formula, space group, functional, E_coh [eV/atom]
SrSiGeIr2, I4/mmm, ML-r2SCAN, 5.75
ZnIn6GeP8, Pmn21, ML-r2SCAN, 3.25
YMnCrC2, I-4m2, ML-r2SCAN, 5.35
N20H36Pb2, P-1, ML-r2SCAN+rVV10, 3.44